Surrogate-model predictions

HfO2 (Pca21), interstitial Te with charge 0, polar orthorhombic by surrogate r2SCAN => activation energy for migration 1.14 eV
wurtzite AlN, Se on the N site paired with a N vacancy carrying total charge +2 by ML-predicted HSE06 => kinetic barrier to long-range diffusion 4.87 eV
YOF (R-3m), mobile interstitial Sb with charge +5, rhombohedral by estimated r2SCAN => migration enthalpy 3.04 eV
Sc2O3 (Ia-3), diffusing Mn interstitials in the +2 charge state, bixbyite by ML-predicted r2SCAN => diffusion barrier 1.12 eV
SrTiO3, H interstitial with charge -1, tetragonal by ML-r2SCAN => hopping barrier for long-range diffusion 0.79 eV
InP (F-43m), +2 state of S_int, zinc-blende by ML-predicted HSE06 => long-range migration barrier 1.35 eV
MgO (Fm-3m), N_int in the +3 charge state, rock-salt by ML-predicted HSE06 => migration barrier 1.47 eV
GaSb, 0 state of C_Ga + V_Ga complex, zinc-blende by ML-r2SCAN => energy barrier for diffusion (excluding formation) 2.27 eV
Si (Fd-3m), Cl migration by the interstitial mechanism, diamond-cubic, charge -1 by ML-r2SCAN => migration enthalpy 1.14 eV
GaAs (F-43m), iron migration by the vacancy mechanism, zinc-blende, on Ga's site, paired with a vacancy of Ga, charge -5 by ML-predicted r2SCAN => hopping barrier for long-range diffusion 1.85 eV
Al2O3 (R-3c), migration of interstitial He, corundum, charge +2 by ML-predicted r2SCAN => migration enthalpy 3.02 eV
zinc-blende ZnS, F_S + V_S complex carrying total charge -1 by ML-predicted r2SCAN => migration barrier 2.56 eV
GaP (F-43m), N migration by the interstitial mechanism, zinc-blende, charge -1 by surrogate HSE06 => migration barrier 1.58 eV
ZnSe, interstitial In atom [+1], zinc-blende by estimated HSE06 => migration enthalpy 1 eV
GaN (P63mc), Fe_Ga-V_Ga pair carrying total charge -2, wurtzite by estimated HSE06 => kinetic barrier to long-range diffusion 2.33 eV
rock-salt TiN, vacancy-mediated B_Ti (V_Ti partner) by ML-r2SCAN => energy barrier for diffusion (excluding formation) 2.93 eV